Rough figures, taken from calculations and perturbed at random

monoclinic HfO2 (P21/c), Y on Hf's site next to interstitial H | approximate HSE06 | binding energy (positive if they attract) (Y_Hf(0) + H_i(+1) → Y_Hf–H_i(+1)): 0.31 eV
CuAu-I ordered In0.5Ga0.5As, (S_As–V_Ga) defect complex, an ordered alloy | approximate HSE06 (remark: S_As–v_Ga(0) may not be converged; v_Ga can rearrange into a lower defect) | binding energy (positive if they attract) (S_As(+1) + v_Ga(-1) → S_As–v_Ga(0)): 0.95 eV
ordered Hf0.5Zr0.5O2 (Pc, no. 7), (Al_Hf–N_O) defect complex, an ordered alloy | approximate HSE06 | binding energy (positive if they attract) (Al_Hf(-1) + N_O(+2) → Al_Hf–N_O(+1)): 1.58 eV
zinc blende Si0.5Ge0.5, (P_Ge–Sn_Ge) defect complex, an ordered alloy | approximate HSE06 (remark: P_Ge–Sn_Ge(+1) can rearrange into a lower defect; Sn_Ge(0) can rearrange into a lower defect) | binding energy (positive if they attract) (between neutral defects): 0.57 eV
4H-carborundum, germanium-for-silicon substitution adjacent to a vanadium-for-silicon substitution | approximate HSE06 | binding energy (positive if they attract) (Ge_Si(0) + vanadium_Si(0) → Ge_Si–vanadium_Si(0)): 0.6 eV
monoclinic zirconium(IV) oxide, (Ta_Zr–H_i) defect complex | approximate HSE06 | binding energy (positive if they attract) (Ta_Zr(+1) + H_i(+1) → Ta_Zr–H_i(+2)): -0.33 eV
tetragonal rutile tin(IV) oxide, (N_O–V_O) defect complex | approximate HSE06 | binding energy (positive if they attract) (Fermi level at the conduction band's bottom): 0.62 eV
rutile germanium(IV) oxide (P42/mnm, no. 136), (Sb_Ge–V_O) defect complex | approximate HSE06 | binding energy (positive if they attract) (Sb_Ge(+1) + v_O(0) → Sb_Ge–v_O(+1)): 1.3 eV
diamond (carbon), (Si_C–Sn_C) defect complex | approximate HSE06 | binding energy (positive if they attract) (Fermi level at mid-gap): -3.35 eV
elemental silicon, (B_Si–Te_Si) defect complex | approximate HSE06 | binding energy (positive if they attract) (Fermi level at mid-gap): 1.05 eV
aluminium nitride, S_N center | approximate HSE06 | transition level above valence band (+1/0): 5.21 eV
hexagonal boron nitride (P63/mmc, no. 194), manganese interstitial migration, 2+ charge state, unpaired electrons: 5 | approximate HSE06 | migration barrier (within the (0 0 1) plane): 0.27 eV